Surrogate-model predictions

| formula | space group | case | functional | remark | result |
|---|---|---|---|---|---|
| wurtzite AlN | - | In on Al's site next to Nb on Al's site | ML-estimated HSE06 | shallow levels aren't counted | 0/-1 charge-state transition energy above the VBM 5.2 eV |
| Si | - | sodium in an interstitial position adjacent to vanadium in an interstitial position | ML-HSE06 hybrid DFT | - | binding energy (positive if they attract) (Na_i(+1) + vanadium_i(+1) → Na_i–vanadium_i(+2)) -0.06 eV |
| baddeleyite-type HfO2 | - | Mo atom occupying a Hf site paired with S on the O site | ML-predicted HSE06 | - | binding energy for Mo_Hf(+2) + S_O(+6) → Mo_Hf–S_O(+8) -2.34 eV |
| BAs | F-43m | -1 state of Nb on B moving with a neighbouring V_B, zinc-blende | surrogate HSE06 | - | activation energy for migration 3.89 eV |